# Output of a DFT surrogate for known or invented materials

hexagonal Al₆Hf₇Rh₂₀Ti₇ (space group P6̄m2) / ML-r2SCAN meta-GGA / estimated bandgap 0.00 eV
hexagonal Ge₆Mn₆Y(101̄1) slab (space group P6/mmm) / an ML model of the study of adsorption in HSE06+D4 (starting from r²SCAN's structures) / E_ads(Cl) from HSE06+D4 -1.80 eV
monoclinic MnMo₂N₄O₂Sn (space group Pm) / ML-HSE06 hybrid DFT / estimated bandgap 0.56 eV
monolayer platinum ditelluride in contact with PdBi₂ / ML-r²SCAN+rVV10 / work per unit area to rigidly separate the interface 0.46 J/m²